Estimated by a model fitted to DFT

Within ML-predicted r2SCAN+rVV10, Ba(110) on Ta2C(0001) (anti-CdI2 structure) (remark: this method has passed no lab check, and failed one on pairs that react) is found to have a work of separation of 1.88 J/m².
Within ML-predicted r2SCAN+rVV10, tetragonal BaNb4O6(001) deposited on cubic RbCaF3(100) (remark: this method failed a lab check: work of separation) is found to have a work of separation of 0.88 J/m².
Within ML-predicted r2SCAN+rVV10, A15 Nb3Te(100) deposited on cubic SrHg(100) is found to have a work of separation of 2.08 J/m².
Within ML-predicted r2SCAN+rVV10, cubic MgAu(100) deposited on tetragonal TiAlN2(110) [rock salt (100)] is found to have a work of separation of 1.34 J/m².
Within ML-predicted r2SCAN+rVV10, Pm-3m LuMg(111) on R-3m Sr3P2O8(0001) (remark: this method failed a lab check: work of separation) is found to have a work of separation of 1.47 J/m².
rhombohedral CuInO2(01-12) deposited on tetragonal InGaP2(100) [zincblende (110)] was studied in ML-predicted r2SCAN+rVV10, where its work of separation equals 0.66 J/m².
P4/mbm Hf3Ge2(100) on Pnma IrSi(011) was studied in ML-predicted r2SCAN+rVV10, where its work of separation equals 3.51 J/m².
Fm-3m Fe3Si(111) on Pmmm KAuO2(001) was studied in ML-predicted r2SCAN+rVV10 (remark: this method failed a lab check: work of separation), where its work of separation equals 0.34 J/m².
Within ML-predicted r2SCAN+rVV10, Cmcm CaTi2O4(021) on Fd-3m PrMg2(111) is found to have a work of separation of 2.57 J/m².
the interface between Al(111) and Li2SiO3(100) was studied in ML-predicted r2SCAN+rVV10 (remark: this method failed a lab check: a work of adhesion's change between two substrates), where its work of separation equals 0.47 J/m².
Within ML-predicted r2SCAN+rVV10, D0a TaNi3(001) deposited on tetragonal BiOI(001) (remark: this method failed a lab check: work of separation) is found to have a work of separation of 0.83 J/m².
Within ML-predicted r2SCAN+rVV10, tetragonal Hf3Ge(100) deposited on tetragonal Sr4P2O(001) (remark: this method failed a lab check: work of separation) is found to have a work of separation of 1.55 J/m².